compound  functional  remark  Φ_Bn [eV]
interface between Pd3B and Ga2AsSb (001)  ML-r2SCAN with HSE06 band edges  this method failed a lab check  0.20
Ru2Si on GaAs(001)  ML-r2SCAN with HSE06 band edges  this method failed a lab check  0.67
interface between HfH2 and AlGaSb2 (110)  ML-r2SCAN with HSE06 band edges  this method failed a lab check  0.33
interface between MgGa2 and SiGe (100)  ML-r2SCAN with HSE06 band edges  this method failed a lab check  0.58